formula & space group & system & functional & remark & result \\
\hline
HgRhY & P6$_3$mc, #186 & Hg–Rh antisite pair, charge: 0 & ML-r²SCAN & - & ΔE for site exchange of a nearby atom pair 0.73 eV \\
CGeO$_7$Y$_2$ & P$\bar{1}$, #2 & neutral vacancy on the O sublattice (VO), O-rich & ML-r²SCAN & - & energy of formation 3.43 eV \\
a-Ag$_{11}$Si$_4$Te$_{74}$S$_{11}$ & - & - & ML-r²SCAN+rVV10 & a learned potential made the glass & formation energy per atom (E$_{form}$) 0.07 eV atom⁻¹ \\
β-Al$_{1.25}$In$_{0.5}$Ga$_{0.25}$O$_3$/β-(In$_x$Ga$_{1-x}$)$_2$O$_3$ (x = 0.125) heterojunction grown on β-Al$_{1.5}$In$_{0.25}$Ga$_{0.25}$O$_3$(001) & - & - & an ML model of a dielectric-dependent hybrid + SOC & this method failed a lab check & conduction band lineup (β-In$_{0.25}$Ga$_{1.75}$O$_3$ measured from β-Al$_{1.25}$In$_{0.5}$Ga$_{0.25}$O$_3$) -0.57 eV \\
CeO$_2$(111) with a PtCoO$_2$(0001) overlayer & - & - & ML-r²SCAN+rVV10 with HSE06 band edges & this method failed a lab check & Schottky barrier Φ$_n$ 0.93 eV \\
pyrochlore Gd$_2$O$_7$Zr$_2$ & - & - & ML-r²SCAN & without LO-TO splitting & maximum zone-center phonon frequency (no LO-TO splitting) 771 cm-1 \\
Cd$_3$O$_5$Te (111) surface & P$\bar{1}$, #2 & - & ML-r²SCAN & - & ionisation energy 5.47 eV \\
a-(P$_2$O$_5$)$_{0.505}$(B$_2$O$_3$)$_{0.364}$(MgO)$_{0.131}$ & - & - & ML-r²SCAN with HSE06's shift & a learned potential made the glass; this method failed a lab check & predicted optical gap E$_{opt}$ from Tauc extrapolation 7.66 eV \\
MoO$_2$Y$_2$ & I4$_1$/amd, #141 & - & ML-r²SCAN & - & average linear thermal expansion coefficient at 300 K 7.5 ppm/°C \\
CaGeSe$_2$ & P2$_1$/c, #14 & - & ML-r²SCAN+rVV10 & - & G 22.1 GPa \\
CsScSe$_2$ & P2$_1$, #4 & - & ML-r²SCAN and r²SCAN+rVV10 & - & static dielectric constant 9.5 \\
B$_2$BiNb$_3$O$_{12}$ & P2$_1$/c, #14 & - & ML-r²SCAN & - & electronic dielectric permittivity ε$_{el}$ (r2SCAN meta-GGA) 5.44 \\
a-(ZnO)$_{0.804}$(HfO$_2$)$_{0.138}$(In$_2$O$_3$)$_{0.058}$ & - & - & ML-r²SCAN & a learned potential made the glass & static relative permittivity 14.5 \\
Cd$_3$I$_6$Sb$_2$Zn$_3$ & Pm, #6 & - & ML-HSE & - & predicted band-gap energy 1.80 eV \\
Zn$_3$P$_2$(001) with a LaCd(110) overlayer & - & - & ML-r²SCAN+rVV10 with HSE06 band edges & this method failed a lab check & Schottky barrier Φ$_n$ 0.67 eV \\
CaMn(PO4)2 & P-4m2 & - & ML-r²SCAN+U & - & G 52 GPa \\
As$_2$Nd$_3$Sc$_3$ & P$\bar{6}$m2, #187 & - & ML-r²SCAN & - & G 36.2 GPa \\
Au$_2$CdF$_8$ & P4/mcc, #124 & - & ML-r²SCAN0 & without LO-TO splitting & maximum zone-center phonon frequency (no LO-TO splitting) 650 cm-1 \\
Pb15TaTe16 & C2/m & - & ML-r²SCANh & - & predicted band-gap energy 0.68 eV \\
As$_4$Ga$_3$In & P$\bar{4}$3m, #215 & Nb substitutional on Ga (NbGa) & an ML model of the study of a defect (r²SCAN, against HSE06's band edges) & further charges may be stable & defect formation energy E$_f$ (E$_F$ at midgap, most favorable chemical potentials) 2.25 eV \\
largely disordered AgIn on a-Al$_2$O$_3$, with 7 O/nm² at the interface & - & - & ML-r²SCAN & a learned potential made the glass; this method failed a lab check & EWF 5.29 eV \\
a-(ZnO)$_{0.718}$(GeO$_2$)$_{0.177}$(Ta$_2$O$_5$)$_{0.083}$(In$_2$O$_3$)$_{0.022}$ & - & - & ML-r²SCAN+rVV10 & a learned potential made the glass & Young's modulus 90 GPa \\
Ca$_3$Fe$_3$O$_{14}$Si$_2$Ta & P2$_1$/c, #14 & - & ML-HSE & - & high-frequency dielectric constant ε$_∞$ 3.52 \\
LaNi$_2$Sn$_4$Sr (001) surface & Amm2, #38 & - & ML-r²SCAN+rVV10 & - & surface energy γ 1.05 J m⁻² \\